Estimated by a model fitted to DFT

BN (space group F-43m), single Sc atom replacing B paired with O substituting for N at nearest-neighbour distance
functional: ML-estimated HSE06
remark: shallow levels aren't counted
location of ε(0/-1) above the valence band edge: 4.87 eV

monoclinic HfO2, Ni substituting for Hf and S at a site normally held by O side by side
functional: estimated HSE06
remark: shallow levels aren't counted
ε(+6/+4) above the valence band maximum: 0.49 eV

α-quartz SiO2, interstitial F atom directly beside Re substituting for Si
functional: ML-estimated HSE06
remark: shallow levels aren't counted
-1/-2 level relative to the VBM: 7.28 eV

wurtzite ZnO, complex of a N_O substitution and S at an O site
functional: surrogate HSE06
remark: shallow levels aren't counted
+1/0 thermodynamic level (from VBM): 0.9 eV

wurtzite AlN, Mg at a site normally held by Al as a nearest neighbour of Br on the N sublattice
functional: ML-estimated HSE06
remark: shallow levels aren't counted
+1/-1 thermodynamic level (from VBM): 4.87 eV

tungstenite (WS2) (space group P63/mmc), Mg on W's site next to O on S's site
functional: ML-HSE06
remark: shallow levels aren't counted
ε(0/-1) − E_V: 0.35 eV

Cu2O (space group Pn-3m), La_Cu-H_i complex
functional: estimated HSE06
remark: shallow levels aren't counted
position of the +2/+1 level above the VBM: 0.25 eV

zinc-blende GaAs (space group F-43m), hafnium in place of one gallium atom next to an oxygen atom occupying an arsenic site
functional: ML-estimated HSE06
remark: shallow levels aren't counted
ε(+2/0) referenced to the valence band edge: 0.43 eV